# Surrogate-model predictions for materials that may not exist

We ran ML-DFT-r2SCAN on crystalline Hf3Tl on amorphous HfO2 (remark: a learned potential made the glass; this method failed a lab check) and found that its effective work function is 3.56 eV.